Estimated by a model fitted to DFT

Q: What does ML-predicted r2SCAN give for Zn migration by the interstitial mechanism in ZrO2 (space group P42/nmc) (tetragonal, charge 0)?
A: The migration barrier is 1.44 eV.

Task: estimate the ML-HSE06 result for the germanium-aluminum pair (Ge<sub>Si</sub>–Al<sub>C</sub>) in β-silicon carbide (remark: shallow levels aren't counted).
Answer: (0/1−) defect level above the top of the valence band 1.49 eV

Task: estimate the estimated HSE06 result for As on O's site next to N on O's site in HfO2 (space group Pca21).
Answer: pairing energy ((As<sub>O</sub>–N<sub>O</sub>)<sup>×</sup> formed from As<sub>O</sub><sup>•</sup> + N<sub>O</sub>′, positive if bound) 1.31 eV